{"compound": "Hf₂AuP", "space_group": "No. 166", "method": "ML-r2SCAN meta-GGA", "formation energy with spin-orbit coupling [eV/atom]": -0.95}